## IrO6Si2 [P2_1/c]
ML-r²SCAN results
estimated band gap: 0.24 eV

## NaLiZrTe3 [P21/m]
ML-r²SCAN+rVV10 results
estimated band gap: 0.60 eV

## LiCa(CO3)(OH) [Pmn21]
ML-r²SCAN results
estimated band gap: 5.65 eV

## Na2O6SbTa [C2]
ML-r²SCAN results
estimated band gap: 3.77 eV

## intermetallic Ba5Ag4Zr [P4/mmm]
ML-r²SCAN results
estimated band gap: 0.00 eV

## Mg3Cd4Se4S3 [I-4m2]
ML-r²SCAN+rVV10 results
estimated band gap: 1.95 eV

## CaLa17Ni6Pb9Ta3 [P-4m2]
ML-r²SCAN results
estimated band gap: 0.00 eV

## titanium vanadium molybdenum oxide (TiV2MoO10) [P2_1]
ML-r²SCAN+rVV10 results
estimated band gap: 2.15 eV

## Sc4GeN [P21/m]
ML-revTPSS results
estimated band gap: 0.00 eV

## As2Hg4O9 [Pnma]
ML-r²SCAN results
estimated band gap: 1.04 eV

## intermetallic YMg4Ag2 [P4_2/mnm]
ML-r²SCAN results
estimated band gap: 0.00 eV

## CoNa2O6S [P2]
ML-r²SCAN+U results
estimated band gap: 1.36 eV